Values estimated by a neural network for possibly hypothetical materials:

| crystal | space group | functional | conduction-band effective mass [m_0] |
|---|---|---|---|
| B1 K2 Li1 O8 P2 | P2₁/c, monoclinic | ML-r²SCAN | 0.57 |
| BaZrMoN₄ (barium zirconium molybdenum nitride) | P2₁/m, monoclinic | ML-r²SCAN+rVV10 | 1.35 |